Crystal	Functional	Remark	Result
amorphous Si52La42Sc6 oxynitride with 11% N	ML-HSE06 hybrid DFT	a learned potential made the glass	predicted band gap (tail states included) 4.9 eV
a-Si0.37Al0.26La0.25Ti0.12O0.98N0.51	ML-r2SCAN meta-GGA	a learned potential made the glass	predicted band gap (tail states included) 2.5 eV
a-GeON0.67	ML-HSE06 hybrid DFT	a learned potential made the glass	predicted band gap (tail states included) 3.3 eV
a-Si24Se76 (at.%)	ML-HSE06 hybrid DFT	a learned potential made the glass	predicted band gap (tail states excluded) 2.7 eV
a-Ge22As30Sb5Se43 (at.%)	ML-r²SCAN+D3	a learned potential made the glass	predicted band gap (tail states excluded) 1.4 eV
amorphous Si62Al20La18 oxynitride with 40% N	ML-r2SCAN meta-GGA	a learned potential made the glass	predicted band gap (tail states included) 3.2 eV
a-(La2O3)0.532(Al2O3)0.27(SiO2)0.198	ML-HSE06 hybrid DFT	a learned potential made the glass	predicted band gap (tail states included) 5.2 eV
a-Te61Se39 (at.%)	ML-HSE06 hybrid DFT	a learned potential made the glass	predicted band gap (tail states excluded) 1.3 eV
a-Ga23Te77 (at.%)	ML-HSE06 hybrid DFT	a learned potential made the glass	predicted band gap (tail states excluded) 1.3 eV
a-(SiO2)0.795(Ta2O5)0.145(Y2O3)0.06	ML-r2SCAN meta-GGA	a learned potential made the glass	predicted band gap (tail states included) 4.1 eV
amorphous Si84Ta16 oxynitride with 12% N	ML-r2SCAN meta-GGA	a learned potential made the glass	predicted band gap (tail states included) 2.9 eV
a-Ge11Sb16Te73 (at.%)	ML-HSE06 hybrid DFT	a learned potential made the glass	predicted band gap (tail states excluded) 1.2 eV